| Crystal | Symmetry | Theory | Δn |
|---|---|---|---|
| YMnFeO4 | P4122 | ML-r²SCAN | 0.03 |
| Ti16O31 | Amm2 | ML-HSE06 | 0.34 |
| DyFe2O5Sr | Pmma | ML-HSE06 | 0.09 |
| CoRhS6Sr3 | C2/c | ML-r2SCAN+U and HSE06 | 0.56 |
| CuHfO3 | P-1 | ML-HSE06 | 0.21 |
| Cu4HfO4 | I-42m | ML-HSE06 | 0.03 |
| O8Si3Sr2 | C2/m | ML-r²SCAN | 0.04 |
| Cl2ISi | C2/m | ML-r2SCAN and r2SCAN+rVV10 | 0.22 |